{"compound": "Ni₄In", "space_group": "R3̄m", "method": "ML-r2SCAN", "states at the Fermi level [per eV per atom]": 0.93}
{"compound": "Ni₂₀Ga₂₄Ti₂₂Zr₉", "space_group": "C2/m", "method": "ML-r2SCAN", "states at the Fermi level [per eV per atom]": 0.508}
{"compound": "Rh₄LaYSi₂", "space_group": "P6̄m2", "method": "ML-r2SCAN", "states at the Fermi level [per eV per atom]": 0.409}
{"compound": "Sn₄Ti₃Zr₂", "space_group": "P2₁/c", "method": "ML-r2SCAN", "states at the Fermi level [per eV per atom]": 0.643}